A machine-learned model estimated all of the following values to approximate the stated functional; they are not calculations or measurements. Some random noise has been added.

In the case of the Sc_i defect at the boundary between Si(100) and a film of a-SiO<sub>1.22</sub>N<sub>0.52</sub> (remark: an idealized interface; a learned potential made the glass), the best-site segregation energy (interface minus semiconductor interior) from ML-predicted r2SCAN is -1.78 eV.
Evaluating the segregation energy (minimum dopant energy over interface sites minus its energy within the semiconductor) for the La<sub>4</sub>Rh<sub>3</sub>/Si(111) heterointerface hosting the Se-on-Si substitution (remark: an idealized interface) with ML-predicted r2SCAN gives about -2.99 eV.
Estimated dopant segregation energy (best interface site relative to the semiconductor interior, negative if the interface is preferred) for Au at an interstitial site at the plane of contact between HfNi<sub>2</sub>Si<sub>2</sub> and Si(100) (remark: an idealized interface) (ML-predicted r2SCAN): -2.1 eV.
With the ML-predicted r2SCAN functional, the segregation energy for substitutional Mg on the Ge site at the interface of TaGe<sub>2</sub> on Ge(110) (remark: an idealized interface) works out to -1.9 eV.
Next is interstitial vanadium sitting between the a-Al<sub>2</sub>Hf<sub>2</sub>O<sub>7</sub> film and the Si(100) surface (remark: an idealized interface; a learned potential made the glass), where ML-predicted r2SCAN puts the minimum segregation energy (interface minus semiconductor interior, at the most favourable site) at -0.6 eV.
[ML-predicted r2SCAN] The dopant segregation energy (positive if the dopant prefers the semiconductor interior to every interface site) for an interstitial B atom at the interface between Hf<sub>2</sub>Au and Ge(110) (remark: an idealized interface) is about -3.4 eV.
This section concerns interstitial vanadium in the interfacial region of GdSi<sub>2</sub>/Si(100) (remark: an idealized interface), whose segregation energy (best interface site versus semiconductor bulk, negative values favour pile-up) in ML-predicted r2SCAN is -2.0 eV.
Within the ML-predicted r2SCAN approximation, the interface segregation energy for an extra vanadium atom between lattice sites where TiAl meets Si(111) (remark: an idealized interface) takes the value -2.59 eV.
The table lists the ML-predicted r2SCAN segregation energy per atom (most stable interface position minus a position inside the semiconductor) for the Be_Si substitutional defect at the plane of contact between RhGa and Si(100) (remark: an idealized interface) as -2.2 eV.
The segregation energy (dopant energy at the best interface site minus that inside the semiconductor) for substitutional Sn on the Si site at the interface between ZrB<sub>12</sub> and Si(110) (remark: an idealized interface), according to ML-predicted r2SCAN, is -0.2 eV.
